{"formula": "LiAgAl2S4", "sg": "Pc", "xc": "ML-r2SCAN", "high-frequency dielectric constant ε_∞ (r2SCAN)": 4.56}
{"formula": "TaSi2", "sg": "Fddd", "case": "neutral Ta vacancy, Ta-rich", "xc": "ML-r2SCAN", "formation energy [eV]": 3.65}
{"formula": "Rb5AuP2", "sg": "P63/mmc", "case": "Ag at an interstitial site, Δμ at the growth limit of lowest defect ΔH_f", "xc": "ML-r2SCAN+rVV10 with HSE06 band edges", "remark": "further charges may be stable", "formation energy ΔE_f with the Fermi level at the center of the bandgap [eV]": 0.99}
{"formula": "Sc2GaN3(110) slab", "sg": "Imm2", "case": "from the bulk band edges", "xc": "ML-HSE06", "ionization energy [eV]": 4.67}